A fitted model's guesses for possibly hypothetical materials (not calculations)

Formula	Symmetry	Functional	Remark	Result
MgZn$_4$Ga$_4$	I4/mmm, #139	ML-DFT-r2SCAN	-	predicted E$_{gap}$ 0.00 eV
AgAu$_3$	P-6m2, #187	ML-DFT-r2SCAN	-	enthalpy of formation -0.01 eV atom⁻¹
AgSb$_3$Te$_2$(01-11) slab	P-3m1, #164	ML-r2SCAN+rVV10	-	work function 4.50 eV
Ta$_6$Te$_8$W$_4$O$_{39}$	Pc, #7	ML-DFT-r2SCAN	without LO-TO splitting	maximum zone-center phonon frequency (no LO-TO splitting) 954 1/cm
FeSe$_3$O$_9$	P4$_1$32, #213	ML-r2SCAN+U and HSE06	-	ion-clamped dielectric constant 3.04
Ba$_3$CaNd$_4$Co$_2$S$_{12}$(2 1 1) slab	P-42m, #111	ML-r2SCAN+rVV10	4f levels left out	ionisation energy 4.59 eV
C$_3$H$_2$S$_6$O$_2$	Cmcm, #63	ML-r2SCAN+rVV10	-	electron band mass 2.21 m_0
In0.0625Ga0.9375As0.5Sb0.5/Al0.6875Ga0.3125P on InSb(001)	-	ML-HSE06+SOC	this method failed a lab check	E$_c$(Al$_{0.6875}$Ga$_{0.3125}$P) - E$_c$(In$_{0.0625}$Ga$_{0.9375}$As$_{0.5}$Sb$_{0.5}$) 0.04 eV
amorphous Co30Si29Ge23B18 oxide	-	ML-DFT-r2SCAN	a learned potential made the glass	total dielectric constant (electronic + ionic) 5.84
Sr$_3$Hf$_3$Ta$_4$SnO$_{21}$	Cmcm, #63	ML-DFT-r2SCAN	-	predicted E$_{gap}$ 3.65 eV
GeSCl$_2$	Pnna, #52	ML-r2SCAN+rVV10	without LO-TO splitting	maximum zone-center phonon frequency (no LO-TO splitting) 479 1/cm
Ba$_2$TiSn$_3$Pb$_2$O$_{12}$	P-1, #2	ML-r2SCAN0	-	ion-clamped dielectric constant 4.50
a-Ta$_{0.6}$Mg$_{0.4}$O$_{1.9}$ in contact with 4H-SiC	-	ML-r2SCAN with hybrid band edges	a learned potential made the glass; this method failed a lab check	conduction band offset (Ta$_{0.6}$Mg$_{0.4}$O$_{1.9}$ relative to 4H-SiC) 0.52 eV
Ta3Nb5GeO21	Cc	ML-DFT-r2SCAN	-	predicted E$_{gap}$ 2.42 eV
MgHgGe$_2$As$_4$(3-1-21) slab	R-3, #148	ML-DFT-r2SCAN	-	surface energy γ 0.55 J m⁻²
LiLa$_3$TaHO$_7$	P-1, #2	ML-r2SCAN and PBEsol+U	-	static k value 25.8